1. Mg6NiO8 in Fm-3m, no. 225: ML-r2SCAN+U max. atomic-sphere spin moment ms 1.4 μ_B
2. V6MoCo3 in P21/m: ML-r2SCAN meta-GGA max. atomic-sphere spin moment ms 1.2 μ_B
3. Ta3Co in Pm-3n, no. 223: ML-r2SCAN meta-GGA max. atomic-sphere spin moment ms 1.1 μ_B
4. AgCuSbO4 in I-4: ML-r2SCAN+U max. atomic-sphere spin moment ms 0.6 μ_B
5. Y4Ir4Co12B3C in P-6m2: ML-r2SCAN meta-GGA max. atomic-sphere spin moment ms 1.7 μ_B
6. InPu2O6 in Imma, no. 74: ML-r2SCAN+U max. atomic-sphere spin moment ms 3.4 μ_B
7. Hf6Ti5V4Ge5 in Cm, no. 8: ML-r2SCAN meta-GGA max. atomic-sphere spin moment ms 1.4 μ_B
8. ScFeB in Pmma, no. 51: ML-r2SCAN meta-GGA max. atomic-sphere spin moment ms 2.1 μ_B